According to ML-r2SCAN+U+rVV10, the sodium lead magnesium bromide Na2PbMgBr6 in R3, No. 146 has an electron effective mass of 1.2 mₑ. At the ML-DFT-r2SCAN level, SnF2 (stannous fluoride) in P21/c, No. 14 shows an electron effective mass of 0.8 mₑ. According to ML-r2SCAN+rVV10, Ag3SeS3I in R3m, No. 160 has an electron effective mass of 0.3 mₑ. At the ML-r2SCAN+rVV10 level, Cs4La3NpGa9S20 in Cc shows an electron effective mass of 15 mₑ. According to ML-DFT-r2SCAN, Eu2Al5Ge3H22N7 in P63/mmc, No. 194 has an electron effective mass of 0.7 mₑ. According to ML-r2SCAN+rVV10, the cesium lanthanum antimonide Cs3La2Sb3 in P21/m, No. 11 has an electron effective mass of 1.0 mₑ. According to ML-r2SCAN+rVV10, TlGaO3 in C2/m has an electron effective mass of 0.20 mₑ. At the ML-r2SCAN+U level, Li3ZnCoNiF10 in P21, No. 4 shows an electron effective mass of 32 mₑ. According to ML-r2SCAN+rVV10, C9H8N2S in P43, No. 78 has an electron effective mass of 5 mₑ. According to ML-DFT-r2SCAN, Na2Y3As2H5 in P2, No. 3 has an electron effective mass of 0.6 mₑ. According to ML-r2SCAN+rVV10, BaCO2 in C2, No. 5 has an electron effective mass of 1.8 mₑ. According to ML-DFT-r2SCAN, the radium cerium neptunium oxide Ra12CeNp3O24 in P-1, No. 2 has an electron effective mass of 48 mₑ. According to ML-r2SCAN+rVV10, the thallium protactinium bromide TlPaBr4 in C2/m, No. 12 has an electron effective mass of 1.6 mₑ. At the ML-DFT-r2SCAN level, cubic antiperovskite Ca3AsN shows an electron effective mass of 0.3 mₑ. According to ML-DFT-r2SCAN, Cs2Sr2(CO3)3 in I213 has an electron effective mass of 0.8 mₑ. At the ML-DFT-r2SCAN level, the yttrium iron copper oxide Y4Fe2Cu6O15 in Pna21, No. 33 shows an electron effective mass of 9 mₑ.